Estimated by a model fitted to DFT

## ZrO2, Sb interstitial [+3], monoclinic
ML-estimated r2SCAN results
migration barrier: 2.41 eV

## SiGe (F-43m), interstitial nickel diffusion, ordered zinc-blende, charge +1
estimated r2SCAN results
energy barrier for diffusion (excluding formation): 0.32 eV

## GeO2, mobile interstitial Se, q = +1, α-quartz
surrogate r2SCAN results
activation energy for migration: 0.9 eV

## HfO2 (P21/c), +1 state of diffusing In interstitials, monoclinic
ML-predicted HSE06 results
long-range migration barrier: 2.18 eV

## HfSiO4 (I41/amd), Te(O) diffusing via V(O) carrying total charge +2, zircon-type
ML-estimated r2SCAN results
activation energy for migration: 3.5 eV

## CdTe, Cr(i) in charge state +3, zinc-blende
ML-r2SCAN results
migration energy: 0.92 eV

## HfZrO4 (Pc), Fe migration by the interstitial mechanism, ordered ferroelectric, charge 0
ML-predicted r2SCAN results
long-range migration barrier: 1.54 eV

## InP, +2 state of the Ru interstitial, zinc-blende
estimated HSE06 results
migration enthalpy: 1.34 eV

## Ru (P63/mmc), Hf substituting Ru and migrating via a Ru vacancy, hcp
surrogate r2SCAN results
hopping barrier for long-range diffusion: 2.48 eV

## SiC, Cu_Si–V_Si complex in charge state 0, 3C
estimated r2SCAN results
activation energy for migration: 3.99 eV

## Ga2O3 (C2/m), vacancy-assisted C on O sites (with V_O) carrying total charge -2, β-phase
ML-predicted r2SCAN results
rate-limiting migration barrier: 3.71 eV

## silicon, Mg atom at an interstitial site in charge state 0
ML-estimated r2SCAN results
migration barrier: 1.21 eV

## C (Fd-3m), Sb_int^+1, diamond-cubic
estimated r2SCAN results
energy barrier for diffusion (excluding formation): 5.34 eV

## Ge, interstitial Nb atom [0], diamond-cubic
ML-estimated r2SCAN results
migration enthalpy: 1.54 eV

## WS2, Ba(i) in charge state +2, bulk 2H
ML-predicted r2SCAN results
activation energy for migration: 1.39 eV

## NiSi, K substituting Si and migrating via a Si vacancy, orthorhombic
ML-predicted r2SCAN results
rate-limiting migration barrier: 2.17 eV